Rough figures, taken from calculations and perturbed at random

Q: What does approximate HSE06 give for the carbon-nitrogen pair (C_Ga–N_i) in alpha-GaN?
A: The pairing energy for C_Ga^+1 + N_i^-1 ⇌ (C_Ga-N_i)^0 (positive if bound) is 3.93 eV.

Task: estimate the approximate HSE06 result for the germanium-vacancy pair (Ge_Si–Va_Si) in 4H-SiC (remark: Ge_Si–v_Si(0) can rearrange into a lower defect; Ge_Si–v_Si can rearrange into a lower defect; v_Si can rearrange into a lower defect).
Answer: pairing energy for Ge_Si^0 + Va_Si^0 ⇌ (Ge_Si-Va_Si)^0 (positive if bound) -0.08 eV

Task: estimate the approximate HSE06 result for the phosphorus-silicon pair (P_Si–Si_i) in diamond cubic Si in Fd-3m, no. 227 (remark: P_Si–Si_i(+1) has rearranged away from the named sites; P_Si–Si_i(0) has rearranged away from the named sites).
Answer: trap level E_t − E_v (+1/0) 0.81 eV

Q: What does approximate HSE06 give for the vacancy-hydrogen pair (Va_O–H_i) in monoclinic HfZrO4 in Pc, no. 7 (an ordered alloy)?
A: The pairing energy for Va_O^+2 + H_i^+1 ⇌ (Va_O-H_i)^+3 (positive if bound) is 0.24 eV.

Q: What does approximate HSE06 give for the calcium-indium pair (Ca_Hf–In_Hf) in m-HfO2 (remark: the host may rearrange around Ca_Hf–In_Hf(0); the host may rearrange around Ca_Hf(0))?
A: The pairing energy for Ca_Hf^0 + In_Hf^0 ⇌ (Ca_Hf-In_Hf)^0 (positive if bound) is 0.7 eV.

Task: estimate the approximate r2SCAN result for diffusion of interstitial oxygen in zinc-blende AlAs in F-43m, no. 216 (2- charge state).
Answer: migration barrier for 3D percolation 2.36 eV

Q: What does approximate r2SCAN give for Zn migration by the interstitial mechanism in GeO2 in P42/mnm (rutile, charge +2)?
A: The [0 0 1] migration barrier is 0.21 eV.

Task: estimate the approximate HSE06 result for Mg on B's site next to Si on B's site in BN in F-43m.
Answer: pairing energy for neutral defects (positive if bound) 6.32 eV